Estimated by a model fitted to DFT

| Crystal | Method | Work of separation [J/m²] |
|---|---|---|
| cubic Ag2O(110)/rhombohedral Al2O3(01-12) junction | ML-estimated r²SCAN+rVV10 | 1.4 |